Surrogate-model predictions

| crystal | functional | remark | ideal work of separation [J/m^2] |
|---|---|---|---|
| LiBr(110) covered by MgCl2(0001) | ML-r2SCAN+rVV10 | - | 0.15 |
| SrF2(111) covered by FeCo(110) | ML-r2SCAN+rVV10 | this method failed a lab check: work of separation | 0.56 |
| Ga(010) on TiO2(101) (anatase structure) | ML-r2SCAN+rVV10 | this method failed a lab check: a work of adhesion's change between two substrates | 0.58 |
| Ag(111) coating on MgF2(101) | ML-r2SCAN+rVV10 | this method failed a lab check: a work of adhesion's change between two substrates | 0.42 |
| RbHoO2(10-11) covered by YPt3(100) | ML-r2SCAN+rVV10 | this method failed a lab check: work of separation | 0.77 |
| Ca3BiN(110) covered by CaCrO4(101) | ML-r2SCAN+rVV10 | - | 1.57 |
| Pm-3m FeCo(110) on I4/mcm TiSb2(101) | ML-r2SCAN+rVV10 | - | 2.92 |
| YPt3(110) covered by Li(110) | ML-r2SCAN+rVV10 | - | 3.41 |